Estimates for ideal, clean interfaces

We ran surrogate r2SCAN+rVV10 on bcc Ta (111) grown on orthorhombic BaI2 (001) (remark: this method failed a lab check: work of separation) and found that its separation work is 0.9 J m-2.

We ran surrogate r2SCAN+rVV10 on hexagonal LaCu2 (10-11) grown on AuCu3-type TmIn3 (111) and found that its separation work is 2 J m-2.

When hexagonal WC (10-10) grown on cubic SrPd2 (100) is calculated with surrogate r2SCAN+rVV10, the separation work is 3.2 J m-2.

We ran surrogate r2SCAN+rVV10 on rhombohedral LiPb (01-12) grown on cubic TlBr (110) (remark: this method failed a lab check: work of separation) and found that its separation work is 0.5 J m-2.

When Pm-3m CoAl(110) on P21/c Pt5Se4(001) is calculated with surrogate r2SCAN+rVV10, the separation work is 2.1 J m-2.

We ran surrogate r2SCAN+rVV10 on cubic GeTe (111) grown on rhombohedral RbDyO2 (0001) and found that its separation work is 0.4 J m-2.

When D03 LaMg3 (111) grown on trigonal TiS2 (0001) is calculated with surrogate r2SCAN+rVV10 (remark: this method failed a lab check: work of separation), the separation work is 2.1 J m-2.

When Fm-3m Cu(111) on R-3m Bi3Se4(0001) is calculated with surrogate r2SCAN+rVV10, the separation work is 1 J m-2.

When cubic LaRu2 (100) grown on cubic CsF (100) is calculated with surrogate r2SCAN+rVV10 (remark: this method failed a lab check: work of separation), the separation work is 0.7 J m-2.

We ran surrogate r2SCAN+rVV10 on tetragonal TaO2 (110) grown on cubic YSe (100) and found that its separation work is 1.4 J m-2.

When hexagonal PdTe (10-10) grown on α-Pa (110) is calculated with surrogate r2SCAN+rVV10, the separation work is 2.9 J m-2.

When C15 ZrW2 (110) grown on perovskite GdGaO3 (100) is calculated with surrogate r2SCAN+rVV10 (remark: this method failed a lab check: work of separation), the separation work is 3 J m-2.